Calculated results with some random noise added

approximate DFT-HSE06 run on 4H-SiC (P6_3mc), P-O pair (P_Si–O_i) finished: association energy for P_Si^+ + O_i^0 ⇌ (P_Si-O_i)^+ (energy released on pairing) = 0.16 eV
approximate DFT-HSE06 run on monoclinic HfO2, Sc-W pair (Sc_Hf–W_Hf) (remark: some electrons of W_Hf(-3) may be the host's own) finished: association energy for Fermi energy at the conduction band edge (energy released on pairing) = -0.86 eV